These calculated values have been blurred a little, so none is exact

[approximate r2SCAN] cubic BAs (space group #216), migration of the Al interstitial, zinc-blende, triply positive: migration barrier in all three dimensions = 2.26 eV
[approximate HSE06] cubic SiC (space group #216), migration of the Sn interstitial, 3C, net charge +4: migration barrier in all three dimensions = 5.03 eV
[approximate r2SCAN] InGaZnO4 (space group P2/m), F migration by the interstitial mechanism, ordered crystalline, charge -1: energy barrier for migration along [0 1 0] = 1.44 eV
[approximate r2SCAN] cubic ZrN (space group #225), diffusion of the Cr(Zr)-v(Zr) complex, rock-salt (remark: The lowest form has the vacancy as far from the guest as the definition allows, so they may repel, and be kept together only by the definition): migration barrier in all three dimensions = 3.79 eV
[approximate r2SCAN] cubic Y2O3 (space group #206), migration of the Ru interstitial, bixbyite, singly positive, unpaired electrons: 1 (remark: If the spin changes on the way, to 3 unpaired electrons, the barrier in r2SCAN could be as low as 2.10 eV; If the spin changes on the way, to 3 unpaired electrons, the barrier in HSE06 could be as low as 2.14 eV): migration barrier in all three dimensions = 2.18 eV
[approximate r2SCAN] GaAs, migration of the Ti interstitial, singly positive, unpaired electrons: 3: migration barrier in all three dimensions = 1.07 eV
[approximate HSE06] rhombohedral Al2O3 (space group #167), migration of the Mn interstitial, corundum, singly positive (remark: At the highest saddle the closed shell isn't the lowest electronic state; If the spin changes on the way, to 4 unpaired electrons, the barrier in r2SCAN could be as low as 2.69 eV; If the spin changes on the way, to 4 unpaired electrons, the barrier in HSE06 could be as low as 2.47 eV; If the spin changes on the way, to 2 unpaired electrons, the barrier in r2SCAN in the smaller cell could be as low as 3.43 eV): migration energy in the (0 0 1) plane = 4.74 eV
[approximate HSE06] C (space group Fd-3m), Ag migration by the interstitial mechanism, diamond-cubic, charge +1: migration barrier in all three dimensions = 4.06 eV